compound	method	remark	n-type SBH [eV]
ScRh/c-BN(001) interface	ML-r²SCAN with HSE06 band edges	this method failed a lab check	3.30